# Surrogate-model predictions for possibly hypothetical materials

- Ba0.5Ca0.5Hf0.25Sn0.75O3/CaHf0.25Ti0.75O3 on LSAT(001): an ML model of a dielectric-dependent hybrid+SOC (remark: this method failed a lab check) VBO (Ba0.5Ca0.5Hf0.25Sn0.75O3 − CaHf0.25Ti0.75O3) -0.57 eV